# Properties predicted by machine learning for real and hypothetical materials

rhombohedral NbHTe2 in R3m, rhombohedral | ML-r2SCAN+rVV10 shifted to the HSE06 gap | photon energy hν at the 10 per micron onset of direct absorption 2.16 eV
monoclinic K2HgGeO4 in C2/m, monoclinic | ML-r2SCAN+rVV10 shifted to the HSE06 gap | photon energy hν at the 10 per micron onset of direct absorption 4.41 eV
cubic Mn12ZnCd3Cu11O39 in Im-3, cubic | ML-r2SCAN+U shifted to the HSE06 gap | photon energy hν at the 10 per micron onset of direct absorption 2.57 eV
orthorhombic AlOF in Pnma, orthorhombic | ML-r2SCAN shifted to the HSE06 gap | photon energy hν at the 10 per micron onset of direct absorption 9.09 eV
triclinic C17H12ClNO5 in P-1, triclinic | ML-r2SCAN+rVV10 shifted to the HSE06 gap | photon energy hν at the 10 per micron onset of direct absorption 3.55 eV
tetragonal Ba2Cr10InSO30 in I4/mmm, tetragonal | ML-r2SCAN+U shifted to the HSE06 gap | photon energy hν at the 10 per micron onset of direct absorption 2.65 eV
LaSb2O7 in P-1 | ML-r2SCAN+U shifted to the HSE06 gap | photon energy hν at the 10 per micron onset of direct absorption 3.45 eV
orthorhombic Tl4SbI6 in Cccm, orthorhombic | ML-r2SCAN+U+rVV10 shifted to the HSE06 gap | photon energy hν at the 10 per micron onset of direct absorption 2.43 eV
rhombohedral KRh(CO3)2 in R-3, rhombohedral | ML-r2SCAN shifted to the HSE06 gap | photon energy hν at the 10 per micron onset of direct absorption 4.07 eV
monoclinic Na3Gd(PS4)2 in P2_1/m, monoclinic | ML-r2SCAN shifted to the HSE06 gap | photon energy hν at the 10 per micron onset of direct absorption 4.32 eV
monoclinic NaNi2W2O10H3 in C2/m, monoclinic | ML-r2SCAN+U shifted to the HSE06 gap | photon energy hν at the 10 per micron onset of direct absorption 5.49 eV
monoclinic SrV2F12 (strontium vanadium fluoride) in C2, monoclinic | ML-r2SCAN+rVV10 shifted to the HSE06 gap | photon energy hν at the 10 per micron onset of direct absorption 5.28 eV
Ca2NiTiO6 in R-3 | ML-r2SCAN+U shifted to the HSE06 gap | photon energy hν at the 10 per micron onset of direct absorption 2.48 eV
orthorhombic Al2Ge3N4 in Cmc2_1, orthorhombic | ML-r2SCAN shifted to the HSE06 gap | photon energy hν at the 10 per micron onset of direct absorption 2.91 eV
orthorhombic PrNbS3 (praseodymium niobium sulfide) in Pnma, orthorhombic | ML-r2SCAN+U shifted to the HSE06 gap | photon energy hν at the 10 per micron onset of direct absorption 1.21 eV
monoclinic CsTl5ZnCuO5 in Cm, monoclinic | ML-r2SCAN+U shifted to the HSE06 gap | photon energy hν at the 10 per micron onset of direct absorption 2.44 eV
trigonal CsSc(NH2)2 in P3_221, trigonal | ML-r2SCAN shifted to the HSE06 gap | photon energy hν at the 10 per micron onset of direct absorption 4.46 eV
tetragonal Cs2In2MoO5 (cesium indium molybdenum oxide) in I4, tetragonal | ML-r2SCAN shifted to the HSE06 gap | photon energy hν at the 10 per micron onset of direct absorption 2.70 eV
orthorhombic KTlSO4 in Cmcm, orthorhombic | ML-r2SCAN shifted to the HSE06 gap | photon energy hν at the 10 per micron onset of direct absorption 5.54 eV
tetragonal PBiPa2O8 in I-4, tetragonal | ML-r2SCAN shifted to the HSE06 gap | photon energy hν at the 10 per micron onset of direct absorption 3.49 eV
trigonal Li2PaF6 (lithium protactinium fluoride) in P-31m, trigonal | ML-r2SCAN shifted to the HSE06 gap | photon energy hν at the 10 per micron onset of direct absorption 7.35 eV
AgCuAsO4 in P21/c | ML-r2SCAN shifted to the HSE06 gap | photon energy hν at the 10 per micron onset of direct absorption 3.03 eV
monoclinic La3Hf2ZrSb3O18 in Cm, monoclinic | ML-r2SCAN shifted to the HSE06 gap | photon energy hν at the 10 per micron onset of direct absorption 5.79 eV
trigonal Sr7PbTa32O88 (strontium lead tantalum oxide) in P312, trigonal | ML-r2SCAN shifted to the HSE06 gap | photon energy hν at the 10 per micron onset of direct absorption 5.21 eV
monoclinic Cs6FBr5 in C2/m, monoclinic | ML-r2SCAN+rVV10 shifted to the HSE06 gap | photon energy hν at the 10 per micron onset of direct absorption 6.36 eV
orthorhombic Cs2H3GaO4 in Ibam, orthorhombic | ML-r2SCAN shifted to the HSE06 gap | photon energy hν at the 10 per micron onset of direct absorption 6.90 eV
BaCoIO6 in P312 | ML-r2SCAN shifted to the HSE06 gap | photon energy hν at the 10 per micron onset of direct absorption 4.61 eV
monoclinic Mo2WO6 (molybdenum tungsten oxide) in P2_1/c, monoclinic | ML-r2SCAN shifted to the HSE06 gap | photon energy hν at the 10 per micron onset of direct absorption 1.65 eV
triclinic Gd6DyCu2Mo3O19 in P1, triclinic | ML-r2SCAN shifted to the HSE06 gap | photon energy hν at the 10 per micron onset of direct absorption 2.19 eV
Cu2Bi4P2S15 in P21/c | ML-r2SCAN shifted to the HSE06 gap | photon energy hν at the 10 per micron onset of direct absorption 2.78 eV
K4V2S7 in C2/m | ML-r2SCAN+rVV10 shifted to the HSE06 gap | photon energy hν at the 10 per micron onset of direct absorption 2.12 eV
trigonal C17H17N3O3 in P3, trigonal | ML-r2SCAN+rVV10 shifted to the HSE06 gap | photon energy hν at the 10 per micron onset of direct absorption 4.17 eV